Values estimated by a neural network for possibly hypothetical materials:

[ML-r2SCAN+rVV10] Ti2Mg5Ba6P10 in Ibam: c-axis electron effective mass = 2.03 m₀
[ML-DFT-r2SCAN] Tc2ZnLu6Se3O26 in P-1: c-axis electron effective mass = 5.3 m₀
[ML-DFT-r2SCAN] Co12In2BeK30O31 in P1: c-axis electron effective mass = 0.99 m₀
[ML-DFT-r2SCAN] MgCdSe2 in P-4m2: c-axis electron effective mass = 0.181 m₀
[ML-r2SCAN+rVV10] HfCu2Rb2Te4 in P222: c-axis electron effective mass = 0.86 m₀
[ML-r2SCAN+rVV10] B16H40Br6Mg4O5 in I-4: c-axis electron effective mass = 0.91 m₀
[ML-DFT-r2SCAN] TlBi2O4Cl in P4/mmm: c-axis electron effective mass = 0.45 m₀
[ML-DFT-r2SCAN] Bi2Ir2TaSc in Pmn21: c-axis electron effective mass = 0.168 m₀
[ML-r2SCAN+rVV10] GaSb2Hf2ICl4 in C2/c: c-axis electron effective mass = 0.92 m₀
[ML-r2SCAN+U] RaMnF4 in I41/a: c-axis electron effective mass = 0.53 m₀
[ML-DFT-r2SCAN] BaLa2Se4 in Pnma: c-axis electron effective mass = 0.77 m₀
[ML-r2SCAN+rVV10] Sn3AlSbI8Cl4 in P-3: c-axis electron effective mass = 1.38 m₀
[ML-r2SCAN+rVV10] BiAu2Cs4As in Amm2: c-axis electron effective mass = 0.53 m₀
[ML-DFT-r2SCAN] GeSr3Ti4O12 in I4mm: c-axis electron effective mass = 2.78 m₀
[ML-DFT-r2SCAN] Cs2PdF4 in P4/mmm: c-axis electron effective mass = 5.4 m₀
[ML-r2SCAN+U] Ni2K2PoO6 in C2/m: c-axis electron effective mass = 0.75 m₀
[ML-r2SCAN+rVV10] CsHBr2 in Immm: c-axis electron effective mass = 0.45 m₀
[ML-DFT-r2SCAN] AlCuSO in I212121: c-axis electron effective mass = 0.37 m₀
[ML-DFT-r2SCAN] LiRa2SbO5 in Fmm2: c-axis electron effective mass = 0.42 m₀
[ML-r2SCAN+rVV10] MgSr2As2 in Ibam: c-axis electron effective mass = 0.38 m₀
[ML-DFT-r2SCAN] CuLi3H4 in Pmn21: c-axis electron effective mass = 0.64 m₀
[ML-DFT-r2SCAN] NbKSi3O9 in P-6c2: c-axis electron effective mass = 1.96 m₀
[ML-DFT-r2SCAN] Mg2CaBe3Ba2Si4O16 in P3m1: c-axis electron effective mass = 0.51 m₀
[ML-r2SCAN+U] Ni3ZnO4 in P-3m1: c-axis electron effective mass = 0.37 m₀
[ML-r2SCAN+U] ULaI6 in P-6: c-axis electron effective mass = 1.37 m₀
[ML-r2SCAN+rVV10] BaAsS2 in C2: c-axis electron effective mass = 0.61 m₀
[ML-r2SCAN+rVV10] BeSnAs2 in I-42d: c-axis electron effective mass = 0.55 m₀
[ML-r2SCAN+rVV10] Sn2InBiSe5 in Cmc21: c-axis electron effective mass = 0.53 m₀
[ML-DFT-r2SCAN] ZnSrAsBr in P3m1: c-axis electron effective mass = 0.42 m₀
[ML-r2SCAN+rVV10] Rb2K4Ge3I6Cl6 in P1: c-axis electron effective mass = 1.13 m₀
[ML-r2SCAN+U] Mg2BO4 in Cmmm: c-axis electron effective mass = 2.05 m₀
[ML-r2SCAN+rVV10] Rb2P5 in P212121: c-axis electron effective mass = 1.88 m₀